Estimates, from a fitted model

Each compound, then its ML-estimated highest Raman-active frequency [cm⁻¹]
hafnium cadmium oxide (HfCdO3), 668
yttrium iron borate [R32], 1295
S4C, 1347
potassium holmium titanium oxide (K2Ho2Ti3O10), 847
ScGe2SbTe5, 230
SrGd2MgO5, 660
praseodymium iridium silicide (PrIr2Si2), 429
potassium cadmium chloride (K6CdCl8), 214
ZrCoP, 394
cesium lead chloride (Cs2PbCl4), 176
magnesium tin arsenide (MgSnAs2), 300
AlInSe, 336
YbCr2O5, 715
TlC(NH2)4, 3651
C0.9In0.1, 1758
H2PtO2, 2575
Si0.77Sn0.23O2, 1137
Y3SiAs3O14, 965
potassium arsenide (KAs3), 316
sodium nickel selenide (Na2NiSe2), 266
dysprosium yttrium manganese oxide (Dy0.46Y0.54MnO3), 693
silver bismuth selenide (Ag3BiSe3), 195
S0.05Sb0.95, 193
HoMnO5V, 860